# Machine-learning estimates (not simulated directly)

Task: estimate the ML-rev-vdW-DF2 result for Hf3Ho2Te8 (space group P6_3mc, no. 186) (remark: 4f moments left out).
Answer: net spin moment 0.000 μ_B/atom

Task: estimate the ML-r2SCAN result for double perovskite AgCs2F6K.
Answer: net spin moment 0.000 μ_B/atom

Task: estimate the ML-PBE0 result for Ag7Cr8CsF32 (space group I422, no. 97).
Answer: net spin moment 0.016 μ_B/atom

Q: What does ML-r²SCAN+rVV10 give for Al3As2NaSe2 (space group P-4m2, no. 115)?
A: The net spin moment is 0.000 μ_B/atom.

Task: estimate the ML-r²SCAN+rVV10 result for Bi4SnY5 (space group I4/m, no. 87).
Answer: net spin moment 0.000 μ_B/atom

Q: What does ML-r2SCAN give for Mg5Al6O14 (space group C2/m)?
A: The net spin moment is 0.000 μ_B/atom.

Task: estimate the ML-r2SCAN result for Ge2Ir4Mg2Ni3Rh (space group Pmmm, no. 47).
Answer: net spin moment 0.121 μ_B/atom

Task: estimate the ML-PBEsol result for AlNbTi4 (space group P3m1, no. 156).
Answer: net spin moment 0.000 μ_B/atom

Task: estimate the ML-r2SCAN result for Cs4Cu9Mg3O23V6 (space group P-1, no. 2).
Answer: net spin moment 0.003 μ_B/atom

Task: estimate the ML-r²SCAN+rVV10 result for I5NaO4W2 (space group P-1, no. 2).
Answer: net spin moment 0.000 μ_B/atom

Task: estimate the ML-r²SCAN+rVV10 result for TaTe8V3 (space group P-6m2, no. 187).
Answer: net spin moment 0.039 μ_B/atom

Task: estimate the ML-r2SCAN result for Ca6MgSr3 (space group P2_1/m, no. 11).
Answer: net spin moment 0.006 μ_B/atom

Q: What does ML-r²SCAN+U+rVV10 give for GaO3Sb (space group R3c, no. 161)?
A: The net spin moment is 0.000 μ_B/atom.

Task: estimate the ML-r²SCAN+U result for CaCuMgO8P2 (space group P-1, no. 2).
Answer: net spin moment 0.000 μ_B/atom

Task: estimate the ML-r2SCAN result for BaAg5Cu3 (space group Cmcm).
Answer: net spin moment 0.000 μ_B/atom

Task: estimate the ML-r2SCAN result for Co2Cu5Ni3 (space group C2/m, no. 12).
Answer: net spin moment 0.518 μ_B/atom

Task: estimate the ML-r2SCAN result for La7Ni35Re3Si12U2 (space group P-3m1, no. 164).
Answer: net spin moment 0.001 μ_B/atom

Task: estimate the ML-r²SCAN+rVV10 result for Cd3I3P (space group I4_132, no. 214).
Answer: net spin moment 0.000 μ_B/atom

Q: What does ML-r2SCAN give for CaO6SbSn2 (space group C2/m, no. 12)?
A: The net spin moment is 0.000 μ_B/atom.

Q: What does ML-r2SCAN give for Co4Ge3Ir4Si (space group Pm, no. 6)?
A: The net spin moment is 0.092 μ_B/atom.

Task: estimate the ML-r2SCAN result for AsCaEuO4 (space group P2_12_12_1, no. 19).
Answer: net spin moment 0.985 μ_B/atom

Q: What does ML-PBEsol give for gallium borate (GaBO3) (space group R-3c, no. 167)?
A: The net spin moment is 0.000 μ_B/atom.

Task: estimate the ML-HSE06 result for KAlSe2 (space group Fdd2).
Answer: net spin moment 0.000 μ_B/atom

Task: estimate the ML-r²SCAN+rVV10 result for O2ScSi2Y3 (space group P4/mmm, no. 123).
Answer: net spin moment 0.001 μ_B/atom